Machine-learning estimates, not calculations

Pm-3m ScAl3(110) on a P6_3/mmc NiAs(10-10) substrate by ML-r2SCAN+rVV10 -> work per unit area to separate the interface into two free surfaces 2.4 J/m^2
Pm-3m SrHg(111) on a P-3m1 Ta2C(01-11) substrate by ML-r2SCAN+rVV10 -> work per unit area to separate the interface into two free surfaces 1.9 J/m^2
P6_3/m Sr3GaN3(0001) on a F-43m ZnS(111)B substrate by ML-r2SCAN+rVV10 -> work per unit area to separate the interface into two free surfaces 1.4 J/m^2
P63/mmc Sr(10-11) on I-42d CuGaSe2(101) by ML-r2SCAN+rVV10 (remark: this method failed a lab check: work of separation) -> work per unit area to separate the interface into two free surfaces 1.9 J/m^2
P6_3/mmc Ta2GaC(0001) on a P6/mmm FeSn(0001) substrate by ML-r2SCAN+rVV10 -> work per unit area to separate the interface into two free surfaces 4.8 J/m^2
P6_3mc CdSe(11-20) on a C2/c ZrMo2O8(20-1) substrate by ML-r2SCAN+rVV10 -> work per unit area to separate the interface into two free surfaces 0.5 J/m^2
P4_2/m La2Pd2O5(110) on a F-43m AlP(110) substrate by ML-r2SCAN+rVV10 -> work per unit area to separate the interface into two free surfaces 1.3 J/m^2
Zn(0001) bonded to scheelite-type PbWO4(001) by ML-r2SCAN+rVV10 (remark: this method failed a lab check: a work of adhesion's change between two substrates) -> reversible work per unit area to separate the interface into two free surfaces 0.4 J/m^2
F-43m InP(111)A on a P6_3/mmc CaIn2P2(0001) substrate by ML-r2SCAN+rVV10 -> work per unit area to separate the interface into two free surfaces 1.4 J/m^2
Fm-3m DyH2(111) on an I4/mcm Cr5B3(112) substrate by ML-r2SCAN+rVV10 -> work per unit area to separate the interface into two free surfaces 3.2 J/m^2
Pm-3n W(100) on P21/m HfS3(001) by ML-r2SCAN+rVV10 (remark: this method failed a lab check: work of separation) -> work per unit area to separate the interface into two free surfaces 2.8 J/m^2
Fm-3m NiSi2(110) on a R-3m CdCl2(0001) substrate by ML-r2SCAN+rVV10 (remark: this method failed a lab check: work of separation) -> work per unit area to separate the interface into two free surfaces 0.2 J/m^2
Pm-3m Sc3InN(110) on a Fm-3m PbSe(110) substrate by ML-r2SCAN+rVV10 (remark: this method failed a lab check: work of separation) -> work per unit area to separate the interface into two free surfaces 2.1 J/m^2
I4/m Nb5Se4(100) on a Cmc2_1 ZrGeTe4(010) substrate by ML-r2SCAN+rVV10 (remark: this method failed a lab check: work of separation) -> work per unit area to separate the interface into two free surfaces 0.2 J/m^2
P6/mmm SrAg5(10-10) on Pnma MgB4(001) by ML-r2SCAN+rVV10 (remark: this method failed a lab check: work of separation) -> work per unit area to separate the interface into two free surfaces 2.7 J/m^2
P-6m2 NbN(10-12) on an Imma Zn2SnO4(010) [spinel (110)] substrate by ML-r2SCAN+rVV10 (remark: this method failed a lab check: work of separation) -> work per unit area to separate the interface into two free surfaces 4.2 J/m^2